# Machine-learning estimates for possibly hypothetical materials

Nb4GeC2 (Cmcm, no. 63) by ML-r2SCAN meta-GGA -> plasma energy 3.13 eV
NaKHgSiS4 (I-4, no. 82), Al-on-Si substitution (Al_Si) by ML-DD-RSH-CAM (remark: further charges may be stable) -> acceptor level (0/−1) above Ev 1.15 eV
SrCuTlOSe2 (P2_1/m, no. 11), Cu vacancy defect (Vac_Cu) by ML-r²SCAN with HSE06 band edges (remark: further charges may be stable) -> acceptor level (0/−1) above Ev 0.07 eV
amorphous Si55Y27Mo18 oxide by ML-r²SCAN+rVV10 (remark: a learned potential made the glass) -> elastic modulus 71 GPa